Machine-learning estimates, not calculations

We ran surrogate HSE06 on K on Zr's site next to a vacancy of Zr in HfZrO4 (Pc) (an ordered alloy) and found that its binding energy of the neutral pair is 2.2 eV. When an extra Ni atom between lattice sites immediately neighbouring one N atom in an interstitial position in beta-Ga2O3 (C2/m) is calculated with surrogate HSE06, the pair binding energy (N_i(+1) + Ni_i(+2) → N_i–Ni_i(+3)) is -0.5 eV. When As-site C with an adjacent As vacancy, q = 0 in zinc-blende GaAs is calculated with ML-estimated r2SCAN, the hopping barrier for long-range diffusion is 2.55 eV. When the Al interstitial in charge state +1 in tetragonal SrTiO3 is calculated with ML-r2SCAN, the hopping barrier for long-range diffusion is 1.24 eV.